Output of a DFT surrogate for known or invented materials (not calculations)

Compound & Symmetry & System & Method & Result \\
\hline
Pr-Ni-In compound PrNiIn$_4$ & No. 63 & (100) face & ML-DFT (r2SCAN) & adsorption energy of H by r2SCAN -0.54 eV \\
CSi & No. 216 & (311) face & ML-RPBE & adsorption energy of CO by RPBE -1.67 eV \\
titanium platinum gold carbide (Ti$_3$Pt$_2$Au$_2$C$_2$) & No. 166 & (21$\bar{3}$1) face & ML-RPBE & adsorption energy of OH by RPBE -0.90 eV \\
CdGa$_4$Sb$_4$S & No. 8 & (10$\bar{1}$) face & an ML model of the study of adsorption in HSE06+D4 (starting from r2SCAN+rVV10's structures) & adsorption energy of CO by HSE06+D4 -0.39 eV \\
Li$_3$TaCd$_3$SeS$_6$ & No. 43 & (010) face & an ML model of the study of adsorption in HSE06 (starting from r2SCAN+rVV10's structures) & adsorption energy of CO by HSE06 -0.41 eV \\
InCo2Dy(001) surface & Pmma & - & ML-RPBE & adsorption energy of N by RPBE -0.23 eV \\
lithium aluminum arsenide (Li$_9$Al$_{20}$As$_{30}$) & No. 12 & (010) face & an ML model of the study of adsorption in HSE06 (starting from r2SCAN's structures) & adsorption energy of CO by HSE06 -0.65 eV \\
Mg$_2$Te$_3$O$_8$ & No. 15 & (111) face & an ML model of the study of adsorption in HSE06+D4 (starting from r2SCAN's structures) & adsorption energy of H2O by HSE06+D4 -1.03 eV \\
Nb$_2$PS & No. 25 & (010) face & ML-RPBE & adsorption energy of O by RPBE -1.25 eV \\
Zr-Ni compound ZrNi$_3$ & No. 221 & (111) face & an ML model of the study of adsorption in HSE06+D4 (starting from r2SCAN's structures) & adsorption energy of S by HSE06+D4 -2.74 eV \\
Sc-Ni-Ga compound Sc$_2$Ni$_3$Ga$_5$ & No. 72 & (010) face & ML-RPBE & adsorption energy of CO by RPBE -1.05 eV \\
Ti-Al-In-Au compound Ti$_5$AlIn$_7$Au$_3$ & No. 123 & (110) face & ML-DFT (r2SCAN) & adsorption energy of H by r2SCAN -0.55 eV \\
BaSe$_3$S$_4$ & No. 2 & (01$\bar{1}$) face & an ML model of the study of adsorption in HSE06+D4 (starting from r2SCAN+rVV10's structures) & adsorption energy of S by HSE06+D4 0.42 eV \\
Fe3Rh2Al & Cmmm & (010) surface & ML-DFT (r2SCAN) & adsorption energy of H by r2SCAN -0.54 eV \\
Ba-Ru-Rh compound BaRuRh & No. 129 & (001) face & an ML model of the study of adsorption in HSE06 (starting from r2SCAN's structures) & adsorption energy of H by HSE06 -0.48 eV \\
CoBIn & Pnma & (210) surface & ML-DFT (r2SCAN) & adsorption energy of C by r2SCAN 2.66 eV \\